Compound & Symmetry & Case & Functional & Remark & Result \\
\hline
Rb2SeI6 & R3m & - & ML-r²SCAN+rVV10 & - & shear modulus 6 GPa \\
cubic barium zirconate (110) on tetragonal Ba$_2$ZnN$_2$(001) & - & - & ML-r²SCAN+rVV10 & this method failed a lab check & work of separation 0.8 J/m² \\
Zr-Ti compound Zr$_8$Ti$_3$ & P$\bar{1}$, triclinic & Ti/Zr site exchange, charge: 0 & ML-r2SCAN & - & energy to exchange two nearby atoms -0.1 eV \\
Ti2Ga on Si(001), with segregated Zn & - & - & ML-r2SCAN & - & interface energy 0.4 J/m² \\
C$_4$H$_{12}$O$_{10}$F & P$\bar{1}$, triclinic & - & ML-r²SCAN+rVV10 & - & mean electron effective mass 10 electron masses \\
cubic indium phosphide (110) covered by orthorhombic ZrPtGe(001) & - & - & ML-r²SCAN+rVV10 with HSE06 band edges & this method failed a lab check & electron barrier 0.3 eV \\
Na$_4$BRh$_3$O$_8$ & P2$_1$2$_1$2$_1$, orthorhombic & - & ML-r2SCAN & - & predicted band gap 1.6 eV \\
barium cadmium oxide (BaCdO$_2$) & R$\bar{3}$m, rhombohedral & - & ML-r2SCAN & - & hole mass 1.7 m_e \\
calcium lanthanum hafnium selenide (Ca$_4$LaHf$_3$Se$_8$) & R$\bar{3}$m, rhombohedral & - & ML-HSE06 & - & predicted band gap 0.0 eV \\
rhodium boride (Rh$_2$B) & P4$_2$/mnm, tetragonal & - & ML-HSE06 & - & predicted band gap 0.0 eV \\
amorphous Si76Ge16Li8 oxynitride with 36% N & - & - & ML-r²SCAN with HSE06's shift & a learned potential made the glass; this method failed a lab check & predicted Tauc gap 4.7 eV \\
KGaSn3O8 & P-1 & - & ML-HSE06 & - & predicted band gap 3.8 eV \\
SiHf$_4$Te$_8$(11$\bar{2}$0) slab & R3m, rhombohedral & - & an ML model of the study of adsorption in HSE06+D4 (starting from r²SCAN's structures) & - & adsorption energy of C by HSE06+D4 3.0 eV \\
Ca$_2$Hf$_2$HgMnO$_8$ & Cm, monoclinic & - & ML-r²SCAN+U & - & hole mass 8 m_e \\
scandium aluminum nitride (ScAlN$_2$) & P$\bar{4}$m2, tetragonal & - & ML-r2SCAN & - & mean linear thermal expansion at 300 K 3 ppm/K \\
Ti-Ni-Pd compound Ti$_6$NiPd$_5$ & C2/m, monoclinic & - & ML-r2SCAN & - & plasma frequency 3.6 eV \\
Ni-Ir compound Ni$_5$Ir & P4/mmm, tetragonal & (110) surface plane & ML-r2SCAN & - & work function 4.9 eV \\
crystalline TaTi/a-HfO$_2$, interfacial oxygen 4.5 nm⁻² & - & - & ML-r2SCAN & a learned potential made the glass; this method failed a lab check & effective work function 3.7 eV \\
Fr3Rb2IO6 & C2/m & - & ML-r²SCAN, quasi-harmonic to first order & - & mean linear thermal expansion at 300 K by r2SCAN 22 10⁻⁶/K \\
In0.9375Ga0.0625As0.9375Sb0.0625/Al0.6875Ga0.3125As0.3125Sb0.6875 on GaSb(001) & - & - & ML-HSE06 + spin-orbit coupling & this method failed a lab check & hole barrier from the first layer into the second -0.2 eV \\
P2Mo2O11 & R-3m & - & ML-GW (G0W0 from r²SCAN) & - & predicted band gap 3.9 eV \\
Sr$_8$Te$_{24}$P$_7$N & Imma, orthorhombic & - & ML-r²SCAN+rVV10 & - & mean electron effective mass 0.5 electron masses \\
Ti-ended 211 MAX-structured Ti$_2$GaC(0001) with a chromium(110) overlayer & - & - & ML-r²SCAN+rVV10 & this method failed a lab check & work of separation 4.5 J/m² \\
Ca3SiTeP4 & P2/c & - & ML-r²SCAN and r²SCAN+rVV10 & - & static dielectric constant 15 \\
strontium bismuth telluride (SrBi$_2$Te$_4$) & Cmcm, orthorhombic & - & ML-G0W0 with spin-orbit coupling & - & predicted band gap 0.7 eV \\
barium iron iridium oxide (Ba$_2$FeIrO$_6$) & P$\bar{1}$, triclinic & ($\bar{1}$14) surface plane & ML-r2SCAN & - & surface energy 1.0 J/m² \\
rock salt-structured sodium chloride (110) with a palladium(001) overlayer & - & - & ML-r²SCAN+rVV10 with HSE06 band edges & - & electron barrier 2.9 eV \\
a-SiO$_2$/a-HfO$_2$ heterostructure with a ternary oxide interlayer of 75 cation% Be and 25 cation% Lu & - & - & ML-r2SCAN & a learned potential made the glass; this method failed a lab check; the HfO2 is largely crystalline & threshold shift -0.03 V \\
Mn-Pd compound Mn$_2$Pd & C2/m, monoclinic & - & ML-r2SCAN & - & predicted band gap 0.0 eV \\
Fm-3m Pd(110) on P-3m1 La2O3(0001), fit 2 & - & - & ML-r²SCAN+rVV10 & this method failed a lab check & work of separation 1.5 J/m² \\
ZrW$_2$/β-Ga$_2$O$_3$(010) Schottky junction & - & - & ML-r2SCAN & - & interface energy -0.8 J/m² \\
NaSrAsS4 & Ama2 & - & ML-HSE06 & - & electronic permittivity 4.2 \\